Estimates for ideal, clean interfaces

{"formula": "R3m InSe(0001)/P-3m1 BaMg2Sb2(0001)", "xc": "ML-estimated r²SCAN+rVV10", "work of separation [J/m^2]": 0.3}
{"formula": "Pm-3m Ni3Si(100)/Pnma NiSi(011)", "xc": "ML-estimated r²SCAN+rVV10", "work of separation [J/m^2]": 4.18}
{"formula": "I41/amd Mo2N(001) on Pnma NiGe(011)", "xc": "ML-estimated r²SCAN+rVV10", "work of separation [J/m^2]": 2.47}
{"formula": "I4/mmm NbPd3(101) on P-3m1 PdTe2(0001)", "xc": "ML-estimated r²SCAN+rVV10", "work of separation [J/m^2]": 2.92}
{"formula": "Ibam SiSe2(010) on Fm-3m SrS(100)", "xc": "ML-estimated r²SCAN+rVV10", "work of separation [J/m^2]": 0.29}
{"formula": "Pnnm PtGe2(101)/P4_2/mnm TiO2(110)", "xc": "ML-estimated r²SCAN+rVV10", "remark": "this method failed a lab check: work of separation", "work of separation [J/m^2]": 0.81}
{"formula": "F-43m YNiSb(110) on I-42d ZnGeAs2(110)", "xc": "ML-estimated r²SCAN+rVV10", "work of separation [J/m^2]": 1.57}
{"formula": "Fm-3m Ag(111)/I4/mcm AgAuF4(112)", "xc": "ML-estimated r²SCAN+rVV10", "remark": "this method failed a lab check: work of separation", "work of separation [J/m^2]": 1.16}